Approximate values: calculated results with some random noise added.

The conduction band step from Hg$_{0.625}$Cd$_{0.375}$Se$_{0.3125}$Te$_{0.6875}$ to Cd$_{0.125}$Mg$_{0.875}$Te for a Hg$_{0.625}$Cd$_{0.375}$Se$_{0.3125}$Te$_{0.6875}$/Cd$_{x}$Mg$_{1-x}$Te (x = 0.125) heterostructure on a (001) CdTe substrate, according to approximate HSE06 with spin–orbit coupling, is about 1.74 eV.
Approximate HSE06 with spin–orbit coupling conduction band step from GaSb to In$_{0.1875}$Al$_{0.8125}$As$_{0.125}$Sb$_{0.875}$ for a GaSb/In$_{0.1875}$Al$_{0.8125}$As$_{0.125}$Sb$_{0.875}$ heterostructure on a (110) AlAs$_{0.1875}$Sb$_{0.8125}$ substrate: 0.2 eV.
Using approximate HSE06 with spin–orbit coupling, we find that the conduction band step from Si$_{0.375}$Ge$_{0.625}$ to Si$_{0.78125}$Ge$_{0.21875}$ for Si0.375Ge0.625/Si0.78125Ge0.21875 on Si0.75Ge0.25(001) is about -0.2 eV.
For a SrZr$_{x}$Hf$_{1-x}$O$_{3}$ (x = 0.25)/PbZrO$_{3}$ heterostructure on a (001) SrZr$_{0.25}$Hf$_{0.75}$O$_{3}$ substrate (remark: this method failed a lab check: barrier for electrons), the conduction band step from SrZr$_{0.25}$Hf$_{0.75}$O$_{3}$ to PbZrO$_{3}$ expected from approximate dielectric-dependent hybrid with spin–orbit coupling is -1.56 eV.
When an Al$_{x}$Ga$_{1-x}$N (x = 0.4375)/Al$_{x}$Ga$_{1-x}$N (x = 0.8125) heterostructure on a (0001) AlN substrate is treated with approximate HSE06 with spin–orbit coupling, the conduction band step from Al$_{0.4375}$Ga$_{0.5625}$N to Al$_{0.8125}$Ga$_{0.1875}$N is 0.5 eV.
Next is an Al$_{0.0625}$Ga$_{0.9375}$As$_{0.1875}$Sb$_{0.8125}$/GaSb heterostructure on a (001) GaSb substrate, where approximate HSE06 with spin–orbit coupling puts the conduction band step from Al$_{0.0625}$Ga$_{0.9375}$As$_{0.1875}$Sb$_{0.8125}$ to GaSb at 0.2 eV.
In approximate HSE06 with spin–orbit coupling, the conduction band step from Cd$_{0.125}$Mg$_{0.875}$Se$_{0.875}$Te$_{0.125}$ to CdS$_{0.125}$Se$_{0.875}$ associated with a Cd$_{0.125}$Mg$_{0.875}$Se$_{0.875}$Te$_{0.125}$/CdS$_{1-x}$Se$_{x}$ (x = 0.875) heterostructure on a (001) CdS$_{0.125}$Se$_{0.875}$ substrate is about -1.05 eV.
For an Al$_{x}$Ga$_{1-x}$Sb (x = 0.5)/AlSb heterostructure on a (110) GaSb substrate, the conduction band step from Al$_{0.5}$Ga$_{0.5}$Sb to AlSb at the approximate HSE06 with spin–orbit coupling level of theory is 0.3 eV.
The table lists the approximate HSE06 with spin–orbit coupling conduction band step from Zn$_{0.9375}$Cd$_{0.0625}$Se to AlP$_{0.8125}$Sb$_{0.1875}$ for Zn0.9375Cd0.0625Se/AlP0.8125Sb0.1875 on Ge(110) (remark: this method failed a lab check: barrier for electrons) as 0.00 eV.
Modelling an In$_{0.3125}$Ga$_{0.6875}$As$_{0.8125}$Sb$_{0.1875}$/AlAs$_{1-x}$Sb$_{x}$ (x = 0.4375) heterostructure on a (001) InP substrate with approximate HSE06 with spin–orbit coupling, one finds that the conduction band step from In$_{0.3125}$Ga$_{0.6875}$As$_{0.8125}$Sb$_{0.1875}$ to AlAs$_{0.5625}$Sb$_{0.4375}$ is about 0.77 eV.
